Surrogate-model predictions

According to ML-predicted r²SCAN+rVV10, a film of PdAs2(100) on NaCl(100) (remark: this method failed a lab check: work of separation) has an ideal work of separation of 0.28 J/m2.
At the ML-predicted r²SCAN+rVV10 level, a film of Au(111) on NiSb(10-10) shows an ideal work of separation of 1.58 J/m2.
According to ML-predicted r²SCAN+rVV10, Na(110) on WO3(010) (monoclinic tungsten trioxide structure) (remark: this method failed a lab check: a work of adhesion's change between two substrates) has an ideal work of separation of 1.69 J/m2.
At the ML-predicted r²SCAN+rVV10 level, Al-terminated Ti2AlN(0001) covered by Zn(0001) (remark: this method has passed no lab check, and failed one on pairs that react) shows an ideal work of separation of 1.56 J/m2.
At the ML-predicted r²SCAN+rVV10 level, a film of Ta4AlC3(0001) on TaB2(10-11) shows an ideal work of separation of 4.49 J/m2.
At the ML-predicted r²SCAN+rVV10 level, a film of MgPdF6(01-12) on AlN(11-20) shows an ideal work of separation of 2.21 J/m2.
At the ML-predicted r²SCAN+rVV10 level, a film of Fe(110) on ZnSiAs2(101) (remark: this method failed a lab check: work of separation) shows an ideal work of separation of 1.99 J/m2.
According to ML-predicted r²SCAN+rVV10, Fm-3m ThSe(100) on P42/mnm RuO2(110) has an ideal work of separation of 4.22 J/m2.
At the ML-predicted r²SCAN+rVV10 level, a film of Cu2SnTe3(010) on Ti5Si3(10-10) shows an ideal work of separation of 2.18 J/m2.
At the ML-predicted r²SCAN+rVV10 level, a film of BaHI(001) on TeO3(10-11) shows an ideal work of separation of 0.66 J/m2.
According to ML-predicted r²SCAN+rVV10, a film of Te2O5(10-1) on AgI(111)B has an ideal work of separation of 0.3 J/m2.
According to ML-predicted r²SCAN+rVV10, a film of Rh2P(111) on Ti5Si4(100) has an ideal work of separation of 3.9 J/m2.